Estimated by a model fitted to DFT

compound	space group	case	method	result
α-SnO	#129	Mn_Sn-Cᵢ complex	ML-predicted hybrid DFT (HSE06)	binding energy of the complex ((Mn_Sn-Cᵢ) (q = +1) from Mn_Sn (q = 0) + Cᵢ (q = +1), positive = bound) 1.12 eV
gallium phosphide GaP	-	F_P-Vac_Ga complex	ML-predicted hybrid DFT (HSE06)	binding energy of the complex ((F_P-Vac_Ga) (q = -1) from F_P (q = +1) + Vac_Ga (q = -2), positive = bound) 3.25 eV
ferroelectric orthorhombic HfO₂	-	Se_O-Se_O complex	estimated hybrid DFT (HSE06)	binding energy of the complex (Fermi level at the conduction band minimum, positive = bound) 0.53 eV
h-BN	-	C_N-Cd_B complex	ML-predicted hybrid DFT (HSE06)	binding energy of the complex ((C_N-Cd_B) (q = +1) from C_N (q = 0) + Cd_B (q = +1), positive = bound) 1.59 eV
bixbyite In₂O₃	-	Al_In-Ca_In complex	surrogate hybrid DFT (HSE06)	binding energy of the complex (neutral pair from neutral constituents, positive = bound) 0.44 eV
θ-Al₂O₃	-	Te_O-Feᵢ complex	ML-predicted hybrid DFT (HSE06)	binding energy of the complex ((Te_O-Feᵢ) (q = +5) from Te_O (q = +2) + Feᵢ (q = +3), positive = bound) -1.55 eV
cubic diamond (C)	-	Pt_C-Liᵢ complex	ML-hybrid DFT (HSE06)	binding energy of the complex ((Pt_C-Liᵢ) (q = +1) from Pt_C (q = 0) + Liᵢ (q = +1), positive = bound) 1.58 eV
indium phosphide InP	-	Mo_In-Hᵢ complex	ML-hybrid DFT (HSE06)	binding energy of the complex ((Mo_In-Hᵢ) (q = 0) from Mo_In (q = -1) + Hᵢ (q = +1), positive = bound) 1.12 eV
3C-SiC	F-43m	Be on C's site next to Cl on C's site	ML-estimated hybrid DFT (HSE06)	binding energy of the complex ((Be_C-Cl_C) (q = +2) from Be_C (q = -1) + Cl_C (q = +3), positive = bound) 1.83 eV
rhombohedral LaAlO3	R-3c	Ag on Al's site next to Si on Al's site	surrogate hybrid DFT (HSE06)	binding energy of the complex ((Ag_Al-Si_Al) (q = +2) from Ag_Al (q = +1) + Si_Al (q = +1), positive = bound) 0.14 eV
diamond cubic Si	Fd-3m	interstitial Be next to interstitial Fe	surrogate hybrid DFT (HSE06)	binding energy of the complex ((Beᵢ-Feᵢ) (q = 0) from Beᵢ (q = 0) + Feᵢ (q = 0), positive = bound) 0.63 eV
magnesium oxide MgO	-	N_O-S_O complex	ML-estimated hybrid DFT (HSE06)	binding energy of the complex (neutral pair from neutral constituents, positive = bound) 0.31 eV
HfSiO4	I41/amd	Ta on Hf's site next to Ti on Si's site	ML-hybrid DFT (HSE06)	binding energy of the complex ((Ta_Hf-Ti_Si) (q = +1) from Ta_Hf (q = +1) + Ti_Si (q = 0), positive = bound) 0.18 eV
alpha-quartz SiO2	P3221	vacancy of O next to interstitial Li	estimated hybrid DFT (HSE06)	binding energy of the complex (neutral pair from neutral constituents, positive = bound) 1.42 eV
2H-WSe₂	-	Ba_W-Mnᵢ complex	estimated hybrid DFT (HSE06)	binding energy of the complex (neutral pair from neutral constituents, positive = bound) 3.21 eV
2H-MoS₂	-	Vac_S-Crᵢ complex	ML-estimated hybrid DFT (HSE06)	binding energy of the complex ((Vac_S-Crᵢ) (q = +1) from Vac_S (q = 0) + Crᵢ (q = +1), positive = bound) 1.87 eV